Machine-learning estimates, not calculations

α-quartz SiO2 (space group P3221), Ge on Si's site next to interstitial N by ML-estimated HSE → binding energy Eb for (Ge_Si-N_i)²⁺ from Ge_Si⁰ + N_i²⁺ (positive = bound) 0.15 eV
3C-silicon carbide (space group F-43m, No. 216), carbon-antimony pair (C_Si–Sb_Si) by ML-HSE → binding energy Eb for (C_Si-Sb_Si)¹⁺ from C_Si⁰ + Sb_Si¹⁺ (positive = bound) 0.15 eV
IGZO (space group P2/m, No. 10), scandium-vacancy pair (Sc_In–V_Zn), ordered alloy by ML-HSE → binding energy Eb for EF at the CBM (positive = bound) 0.05 eV
ordered Hf0.5Zr0.5O2 (space group Pc, No. 7), fluorine-silicon pair (F_O–Si_Zr), ordered alloy by ML-estimated HSE → binding energy Eb for neutral defects (positive = bound) 0.71 eV
β-gallium(III) oxide, fluorine-manganese pair (F_O–Mn_Ga) by ML-HSE → binding energy Eb for Fermi level at the host's own trapped hole's level (positive = bound) -0.78 eV
zinc-blende GaAs (space group F-43m), Fe on Ga's site next to Si on Ga's site by surrogate HSE → binding energy Eb for (Fe_Ga-Si_Ga)⁰ from Fe_Ga¹⁻ + Si_Ga¹⁺ (positive = bound) 0.34 eV
cubic zinc selenide, tantalum-beryllium pair (Ta_Zn–Be_i) by surrogate HSE → binding energy Eb for (Ta_Zn-Be_i)³⁺ from Ta_Zn¹⁺ + Be_i²⁺ (positive = bound) -0.64 eV
carbon (space group Fd-3m, No. 227), vacancy-nitrogen pair (V_C–N_i) by ML-HSE → binding energy Eb for EF at the CBM (positive = bound) 4.31 eV
zinc-blende Si0.5Ge0.5, carbon-carbon pair (C_i–C_i), ordered alloy by estimated HSE → binding energy Eb for (C_i-C_i)¹⁻ from C_i¹⁻ + C_i⁰ (positive = bound) 2.47 eV
β-silicon nitride (space group P63/m, No. 176), calcium-vacancy pair (Ca_Si–V_N) by ML-estimated HSE → binding energy Eb for (Ca_Si-V_N)²⁻ from Ca_Si²⁻ + V_N⁰ (positive = bound) 2.31 eV
bixbyite yttria, zinc-zinc pair (Zn_Y–Zn_Y) by ML-predicted HSE → binding energy Eb for neutral defects (positive = bound) 1.11 eV
wurtzite aluminum nitride (space group P63mc, No. 186), arsenic-boron pair (As_Al–B_Al) by ML-predicted HSE → binding energy Eb for neutral defects (positive = bound) 0.56 eV